Machine-learning estimates, not calculations

When Cl on the N site next to Li substituting for Ga in wurtzite GaN is calculated with ML-estimated HSE06, the binding energy with pair and constituents neutral is 7.26 eV.
We ran ML-HSE on the complex formed by vanadium at an interstitial site and a N-site vacancy in wurtzite aluminium nitride and found that its binding energy (positive = bound) for Fermi level at the valence band maximum is -2.72 eV.
When migration of interstitial P in SiC (space group F-43m) (3C, charge +3) is calculated with surrogate r2SCAN, the migration enthalpy is 2.49 eV.
When Ge_int(0) in InP (space group F-43m) (zinc-blende) is calculated with ML-estimated HSE06, the rate-limiting migration barrier is 0.85 eV.
When mobile interstitial Zr with charge +4 in ZnS (zinc-blende) is calculated with surrogate r2SCAN, the activation energy for migration is 1.93 eV.
We ran ML-estimated HSE06 on a Cu_i interstitial paired with interstitial F in wurtzite BeO (remark: shallow levels aren't counted) and found that its ε(0/-2) above the valence band maximum is 7.89 eV.
We ran surrogate HSE06 on the S_O-Zn_Ga pair in crystalline InGaZnO4, with Ga and Zn ordered in rows and found that its binding energy of the +5 complex is 2.81 eV.
When interstitial Li and the I-on-O substitution on neighbouring sites in α-quartz SiO2 (space group P3221) is calculated with ML-estimated HSE06 (remark: shallow levels aren't counted), the transition level for 0/-1 relative to the VBM is 7.36 eV.
We ran ML-estimated HSE06 on substitutional copper on the aluminum sublattice next to sodium at a lanthanum site in rhombohedral LaAlO3 (space group R-3c) (remark: shallow levels aren't counted) and found that its ε(+1/0) above the valence band maximum is 0.23 eV.
When diffusing Ru interstitials, q = +1 in zinc-blende ZnTe is calculated with ML-estimated HSE06, the migration enthalpy is 0.75 eV.
When substitutional Ti on the Al sublattice beside B substituting for Al in α-Al2O3 is calculated with estimated HSE06, the energy lowering upon pairing, B_Al(-1) + Ti_Al(-1) → B_Al–Ti_Al(-2) is 0.65 eV.
When a Fe_i interstitial beside a Co interstitial in bixbyite In2O3 is calculated with surrogate HSE06, the binding energy when E_F lies at the host's own trapped hole's level is -2.5 eV.
We ran ML-HSE06 on a nearest-neighbor pair of a K interstitial and a missing O atom in β-Ga2O3 (remark: shallow levels aren't counted) and found that its ε(+3/+1) above the valence band maximum is 2.4 eV.
When a Cr_i interstitial paired with a Cu_i interstitial in diamond cubic Si (space group Fd-3m) is calculated with ML-estimated HSE06, the binding energy for E_F pinned at the valence band's top is -0.09 eV.
When Sc in interstitial configuration in charge state +3 in HfO2 (space group Pca21) (polar orthorhombic) is calculated with ML-r2SCAN, the long-range migration barrier is 2.49 eV.
We ran ML-predicted HSE06 on a complex of a single F atom replacing As and one C atom in an interstitial position at nearest-neighbour separation in zinc-blende GaAs (space group F-43m) and found that its pair binding energy (F_As(+1) + C_i(0) → F_As–C_i(+1)) is 1.94 eV.
When La substituting for Mg immediately neighbouring a single Be interstitial in rock-salt MgO is calculated with estimated HSE06, the binding energy (attraction positive) for La_Mg(+1) + Be_i(0) → La_Mg–Be_i(+1) is 0.45 eV.
We ran estimated HSE06 on a Hf atom occupying a Ga site next to Mg in place of one Ga atom in zinc-blende GaP and found that its binding energy of the 0 complex is 0.38 eV.
When the +2 state of Ta_int in bulk 2H-WS2 is calculated with ML-r2SCAN, the migration barrier is 1.59 eV.
We ran surrogate HSE06 on Fe on B's site next to a vacancy of N in h-BN (space group P63/mmc) (remark: shallow levels aren't counted) and found that its energy of the +1/0 transition above the valence band top is 1.46 eV.
When P migration by the interstitial mechanism in SrTiO3 (space group I4/mcm) (tetragonal, charge +1) is calculated with ML-estimated r2SCAN, the migration energy is 1.26 eV.
We ran ML-estimated HSE06 on a single Ga atom replacing Si adjacent to one S atom in place of a host Si atom in zinc-blende SiGe (an ordered alloy) (remark: shallow levels aren't counted) and found that its transition level for 0/-1 relative to the VBM is 0.99 eV.
When Hf_Zn bound to a nearest-neighbour Zn vacancy in charge state -2 in zinc-blende ZnSe is calculated with ML-predicted r2SCAN, the migration enthalpy is 1.64 eV.
We ran ML-HSE06 on sodium on the aluminum site next to oxygen on the arsenic site in zinc-blende AlAs (space group F-43m) (remark: shallow levels aren't counted) and found that its 0/-1 thermodynamic level below the CBM is 1.68 eV.